- Cr2P2PbSO2 [No. 2]: ML-r²SCAN+rVV10 density 5.28 g/cm^3
- Tb3CI5 [No. 2]: ML-r²SCAN+U shifted to the HSE06 gap static electronic birefringence 0.268
- SrMg [Cmcm]: ML-r²SCAN 650 nm reflectance 70.9 %
- Er(CH3ON)2(HCO2)3 [No. 5]: ML-r²SCAN (remark: 4f levels left out) pressure coefficient of the band gap dE_g/dP 14 meV/GPa